Estimated by a model fitted to DFT

We ran ML-HSE06 on the Be_Ce-W_Ce complex in fluorite CeO2 and found that its stabilization energy of the pair in Be_Ce(-2) + W_Ce(+1) → Be_Ce–W_Ce(-1) is 0.78 eV.
We ran ML-estimated HSE06 on Hf in place of one Si atom paired with a N_i interstitial in c-Si and found that its binding energy of the pair in charge state 0 is 0.73 eV.
We ran ML-estimated HSE06 on the Mg_W-Zr_W complex in 2H-WSe2 (remark: shallow levels aren't counted) and found that its (-2/-3) level measured from the valence band maximum is 1.3 eV.
When interstitial S diffusion in HfZrO4 in Pc (ordered ferroelectric, charge 0) is calculated with ML-HSE06, the diffusion barrier is 1.01 eV.
When substitutional Al on the Si sublattice diffusing with a Si vacancy in NiSi2 (fluorite-type) is calculated with surrogate r2SCAN, the activation energy for migration is 1.68 eV.
When N occupying one Se site immediately neighbouring Ca substituting for Zn in zinc-blende ZnSe in F-43m is calculated with surrogate HSE06, the binding energy for E_F pinned at mid-gap is 0.43 eV.
When the C_Ge-Ta_Ge complex in rutile GeO2 in P42/mnm is calculated with estimated HSE06 (remark: shallow levels aren't counted), the transition level above valence band (+1/0) is 3.66 eV.
When the Cl_O-Ti_Cu pair in cuprite Cu2O is calculated with estimated HSE06, the stabilization energy of the pair in Cl_O(+1) + Ti_Cu(+1) → Cl_O–Ti_Cu(+2) is -0.5 eV.